Surrogate-model predictions

At the estimated HSE06 level, a complex of Si occupying one C site and substitutional K on the Si site at nearest-neighbour separation in 4H-SiC (P63mc) (remark: shallow levels aren't counted) shows a +1/0 level, VBM-referenced of 1.28 eV.